Machine-learning estimates, not calculations

Crystal & Method & Remark & Work of separation [J/m²] \\
\hline
Pnma YAlO3(001) on Fm-3m K2Pt(110) & estimated r2SCAN+rVV10 & - & 0.9 \\
bcc Mo(100) on fcc Au(110) & estimated r2SCAN+rVV10 & - & 3.62 \\
hexagonal Hf2S(0001) on tetragonal Hf2Si(211) & estimated r2SCAN+rVV10 & - & 3.67 \\
delafossite PtCoO2(01-12) on cubic Ir(110) & estimated r2SCAN+rVV10 & - & 3.15 \\
SnSe(100) [Pnma] on tetragonal ZrO2(001) & estimated r2SCAN+rVV10 & - & 0.35 \\
Fm-3m PrN(100) on I41/amd TiO2(112) & estimated r2SCAN+rVV10 & - & 1.27 \\
P-62m TaN(11-20) on I-42d AgGaS2(101) & estimated r2SCAN+rVV10 & this method failed a lab check: work of separation & 0.74 \\
CsCl-type TbZn(110) on tetragonal ZrH2(101) & estimated r2SCAN+rVV10 & - & 2.05 \\
P-3m1 TiTe2(0001) on P4/mmm CoPt(001) & estimated r2SCAN+rVV10 & - & 1.48 \\
P42/nmc Nb4O5(100) on I-43d Cu15Si4(110) & estimated r2SCAN+rVV10 & - & 3.45 \\
F-43m BeSe(100) on Cmcm CaSO4(010) & estimated r2SCAN+rVV10 & - & 0.65 \\
L21 Co2FeAl(100) on C15 NdMg2(100) & estimated r2SCAN+rVV10 & - & 3.14 \\